gallium nitride (0001)/hafnium digermanide interface by ML-r²SCAN with HSE06 band edges (remark: this method failed a lab check) => n-type Schottky barrier height 0.43 eV
β-Ga$_2$O$_3$(001)/TaIr interface by ML-r²SCAN with HSE06 band edges (remark: this method failed a lab check) => n-type Schottky barrier height 0.09 eV
zinc sulfide (110)/dicalcium nitride interface by ML-r²SCAN with HSE06 band edges (remark: this method failed a lab check) => n-type Schottky barrier height 0.86 eV
α-Ga$_2$O$_3$(0001)/yttrium monotelluride interface by ML-r²SCAN with HSE06 band edges (remark: this method failed a lab check) => n-type Schottky barrier height 0.21 eV
LaPd5 on 4H-SiC(0001) by ML-r²SCAN with HSE06 band edges (remark: this method failed a lab check) => n-type Schottky barrier height 1.44 eV
Cd$_2$SeTe(001)/BeCu interface by ML-r²SCAN with HSE06 band edges (remark: this method failed a lab check) => n-type Schottky barrier height 0.00 eV
cadmium sulfide (0001)/NbPd$_3$ interface by ML-r²SCAN with HSE06 band edges (remark: this method failed a lab check) => n-type Schottky barrier height 0.07 eV
F-terminated diamond(110)/Ta$_2$Co interface by ML-r²SCAN with HSE06 band edges (remark: this method failed a lab check) => n-type Schottky barrier height 0.86 eV
silicon(111)/V$_3$Rh interface, with Ge segregation by ML-r²SCAN with HSE06 band edges (remark: this method failed a lab check) => n-type Schottky barrier height 0.52 eV
germanium(001)/ZrRuSi interface by ML-r²SCAN with HSE06 band edges (remark: this method failed a lab check) => n-type Schottky barrier height 0.46 eV
PtIn2 on Si(111), with segregated N by ML-r²SCAN with HSE06 band edges (remark: this method failed a lab check) => n-type Schottky barrier height 0.74 eV
InAlAs$_2$(001)/TaRu interface by ML-r²SCAN with HSE06 band edges (remark: this method failed a lab check) => n-type Schottky barrier height 0.57 eV
diamond(001)/lutetium monosilicide interface by ML-r²SCAN with HSE06 band edges (remark: this method failed a lab check) => n-type Schottky barrier height 4.32 eV
AlGaSb$_2$(110)/Ta$_2$Co interface by ML-r²SCAN with HSE06 band edges (remark: this method failed a lab check) => n-type Schottky barrier height 0.40 eV
TiRu on AlGaSb2(001) by ML-r²SCAN with HSE06 band edges (remark: this method failed a lab check) => n-type Schottky barrier height 0.54 eV
boron phosphide (001)/ZrRh$_3$ interface by ML-r²SCAN with HSE06 band edges (remark: this method failed a lab check) => n-type Schottky barrier height 1.21 eV
Zr on O-terminated diamond(111) by ML-r²SCAN with HSE06 band edges (remark: this method failed a lab check) => n-type Schottky barrier height 3.89 eV
silicon(110)/palladium diantimonide interface, with Sn segregation by ML-r²SCAN with HSE06 band edges (remark: this method failed a lab check) => n-type Schottky barrier height 0.65 eV
F-terminated diamond(111)/WNi$_4$ interface by ML-r²SCAN with HSE06 band edges (remark: this method failed a lab check) => n-type Schottky barrier height 0.91 eV
H-terminated diamond(111)/Pd$_3$B interface by ML-r²SCAN with HSE06 band edges (remark: this method failed a lab check) => n-type Schottky barrier height 4.69 eV
InGaAs$_2$(001)/Ru$_2$B$_3$ interface by ML-r²SCAN with HSE06 band edges (remark: this method failed a lab check) => n-type Schottky barrier height -0.09 eV
aluminum phosphide (001)/ZrRu$_2$ interface by ML-r²SCAN with HSE06 band edges (remark: this method failed a lab check) => n-type Schottky barrier height 0.52 eV
SiGe(110)/Ta$_2$AlC interface by ML-r²SCAN with HSE06 band edges (remark: this method failed a lab check) => n-type Schottky barrier height 0.46 eV
Ti3Pt5 on Si(110) by ML-r²SCAN with HSE06 band edges (remark: this method failed a lab check) => n-type Schottky barrier height 0.61 eV
germanium(001)/Ta$_3$Sn interface by ML-r²SCAN with HSE06 band edges (remark: this method failed a lab check) => n-type Schottky barrier height 0.57 eV
MgEr on Si(111) by ML-r²SCAN with HSE06 band edges (remark: this method failed a lab check; 4f levels left out) => n-type Schottky barrier height 0.26 eV
silicon(110)/lanthanum hexaboride interface by ML-r²SCAN with HSE06 band edges (remark: this method failed a lab check) => n-type Schottky barrier height 0.43 eV
gallium nitride (000-1)/TiRe interface by ML-r²SCAN with HSE06 band edges (remark: this method failed a lab check) => n-type Schottky barrier height 0.89 eV
silicon(001)/Sc$_3$CoC$_4$ interface by ML-r²SCAN with HSE06 band edges (remark: this method failed a lab check) => n-type Schottky barrier height 0.23 eV
indium phosphide (001)/CoZn$_{13}$ interface by ML-r²SCAN with HSE06 band edges (remark: this method failed a lab check) => n-type Schottky barrier height 0.36 eV
ScCu2Ga on N-terminated diamond(001) by ML-r²SCAN with HSE06 band edges (remark: this method failed a lab check) => n-type Schottky barrier height 3.51 eV
F-terminated diamond(001)/Pd$_2$Ge interface by ML-r²SCAN with HSE06 band edges (remark: this method failed a lab check) => n-type Schottky barrier height 1.55 eV